MgPuN2 (space group C2/m)
functional: ML-DFT (r2SCAN)
static dielectric constant ε0: 31.5

Ca2SnI3 (calcium tin iodide) (space group P3m1, no. 156)
functional: ML-r²SCAN and r²SCAN+rVV10
static dielectric constant ε0: 10.8

Sb2MoSO8F2 (space group P1)
functional: ML-DFT (r2SCAN)
static dielectric constant ε0: 18.8

MgTiRh2Bi2 (space group I-42d)
functional: ML-DFT (r2SCAN)
static dielectric constant ε0: 32.4

BaCdO2 (barium cadmium oxide) (space group R-3m, no. 166)
functional: ML-DFT (r2SCAN)
static dielectric constant ε0: 21.1

FeNbO4 (iron(III) niobate) (space group Immm, no. 71)
functional: ML-PBEsol+U
static dielectric constant ε0: 59.0

Ba2P2Se6 (barium hexaselenohypodiphosphate) (space group P21/c, no. 14)
functional: ML-r²SCAN and r²SCAN+rVV10
static dielectric constant ε0: 9.5

Zn2SeS (space group Pna21)
functional: ML-r²SCAN and r²SCAN+rVV10
static dielectric constant ε0: 8.9